According to ML-r2SCAN with HSE06 band edges, the LaIr2/GaP (001) interface (remark: this method failed a lab check) has an n-type Schottky barrier of 1.0 eV.

At the ML-r2SCAN with HSE06 band edges level, the NbCr2/diamond (110) interface (remark: this method failed a lab check) shows an n-type Schottky barrier of 4.2 eV.

At the ML-r2SCAN with HSE06 band edges level, the NiZn/GaAs (110) interface (remark: this method failed a lab check) shows an n-type Schottky barrier of 0.6 eV.

According to ML-r2SCAN with HSE06 band edges, YRh2 on Si(111), with segregated Sc (remark: this method failed a lab check) has an n-type Schottky barrier of 0.5 eV.